A fitted model's guesses for known or invented materials:

Mg0.125Zn0.875O/Mg0.125Cd0.0625Zn0.8125O on Cd0.0625Zn0.9375O(0001) by ML-HSE06 + SOC (remark: this method failed a lab check) => hole barrier from the first layer into the second 0.0 eV
Ge/In0.75Ga0.25As0.3125P0.6875 heterojunction, (001) orientation, at the in-plane lattice constant of InAs by ML-HSE06 + SOC (remark: this method failed a lab check) => hole barrier from the first layer into the second 0.8 eV
In0.5Ga0.5As/GaAs0.1875Sb0.8125 on InP(110) by ML-HSE06 + SOC (remark: this method failed a lab check) => hole barrier from the first layer into the second -0.7 eV
In0.125Ga0.875As/Al0.1875Ga0.8125P heterojunction, (001) orientation, at the in-plane lattice constant of GaAs by ML-HSE06 + SOC (remark: this method failed a lab check) => hole barrier from the first layer into the second 0.5 eV
CdSe/Hg0.3125Mg0.6875Se heterojunction, (001) orientation, at the in-plane lattice constant of InP by ML-HSE06 + SOC (remark: this method failed a lab check) => hole barrier from the first layer into the second 0.3 eV
In0.9375Al0.0625As0.875Sb0.125/Al0.625Ga0.375As0.25Sb0.75 heterojunction, (001) orientation, at the in-plane lattice constant of GaSb by ML-HSE06 + SOC (remark: this method failed a lab check) => hole barrier from the first layer into the second -0.2 eV
Cd0.0625Mg0.9375Se/In0.625Ga0.375As0.9375P0.0625 heterojunction, (110) orientation, at the in-plane lattice constant of AlSb by ML-HSE06 + SOC (remark: this method failed a lab check) => hole barrier from the first layer into the second -1.7 eV
GaAs0.375P0.625/In0.6875Ga0.3125As0.5P0.5 heterojunction, (110) orientation, at the in-plane lattice constant of GaAs by ML-HSE06 + SOC (remark: this method failed a lab check) => hole barrier from the first layer into the second -0.2 eV
Al0.125Ga0.875P/AlP heterojunction, (110) orientation, at the in-plane lattice constant of GaAs by ML-HSE06 + SOC (remark: this method failed a lab check) => hole barrier from the first layer into the second 0.5 eV
Cd0.1875Mg0.8125S/In0.8125Al0.1875P heterojunction, (001) orientation, at the in-plane lattice constant of GaAs by ML-HSE06 + SOC (remark: this method failed a lab check) => hole barrier from the first layer into the second -1.8 eV
Si0.75Ge0.25/Si0.03125Ge0.96875 on Ge(001) by ML-HSE06 + SOC (remark: this method failed a lab check) => hole barrier from the first layer into the second -0.4 eV
AlAs/In0.375Al0.625As0.5P0.5 on GaAs(001) by ML-HSE06 + SOC (remark: this method failed a lab check) => hole barrier from the first layer into the second -0.1 eV
GaSb/Al0.75Ga0.25As0.5625Sb0.4375 on InP(001) by ML-HSE06 + SOC (remark: this method failed a lab check) => hole barrier from the first layer into the second 0.9 eV
MgS0.75Te0.25/In0.875Ga0.125As heterojunction, (001) orientation, at the in-plane lattice constant of InP by ML-HSE06 + SOC (remark: this method failed a lab check) => hole barrier from the first layer into the second -1.3 eV
Zn0.5Cd0.5S/Hg0.3125Zn0.6875S0.9375Se0.0625 heterojunction, (001) orientation, at the in-plane lattice constant of GaAs by ML-HSE06 + SOC (remark: this method failed a lab check) => hole barrier from the first layer into the second -0.3 eV
In0.25Al0.5625Ga0.1875Sb/InP0.5Sb0.5 heterojunction, (110) orientation, at the in-plane lattice constant of InP0.5Sb0.5 by ML-HSE06 + SOC (remark: this method failed a lab check) => hole barrier from the first layer into the second 0.2 eV
GaAs0.0625Sb0.9375/Cd0.9375Mg0.0625S0.3125Se0.6875 on InP(001) by ML-HSE06 + SOC (remark: this method failed a lab check) => hole barrier from the first layer into the second 1.7 eV
In0.5Ga0.5As/Al0.8125Ga0.1875P heterojunction, (001) orientation, at the in-plane lattice constant of GaAs by ML-HSE06 + SOC (remark: this method failed a lab check) => hole barrier from the first layer into the second 1.0 eV
In0.0625Al0.5625Ga0.375N/In0.0625Al0.25Ga0.6875N heterojunction, (0001) orientation, at the in-plane lattice constant of AlN by ML-HSE06 + SOC (remark: this method failed a lab check) => hole barrier from the first layer into the second -0.3 eV
Hg0.25Zn0.4375Cd0.3125Se/Hg0.5625Mg0.4375S heterojunction, (001) orientation, at the in-plane lattice constant of GaAs by ML-HSE06 + SOC (remark: this method failed a lab check) => hole barrier from the first layer into the second 0.7 eV
GaP/In0.0625Al0.9375P heterojunction, (001) orientation, at the in-plane lattice constant of GaAs by ML-HSE06 + SOC (remark: this method failed a lab check) => hole barrier from the first layer into the second 0.6 eV
CdS/In0.4375Al0.5625As heterojunction, (001) orientation, at the in-plane lattice constant of InP by ML-HSE06 + SOC (remark: this method failed a lab check) => hole barrier from the first layer into the second -1.1 eV
InAs0.5P0.5/AlAs0.1875Sb0.8125 heterojunction, (001) orientation, at the in-plane lattice constant of In0.875Al0.125As by ML-HSE06 + SOC (remark: this method failed a lab check) => hole barrier from the first layer into the second -0.3 eV
AlP/MgS0.4375Se0.5625 heterojunction, (001) orientation, at the in-plane lattice constant of InP by ML-HSE06 + SOC (remark: this method failed a lab check) => hole barrier from the first layer into the second 1.4 eV